Within ML-r2SCAN, amorphous B69Si31 oxynitride with 32% N (remark: a learned potential made the glass) is found to have a total dielectric constant (electronic + ionic) of 4.2.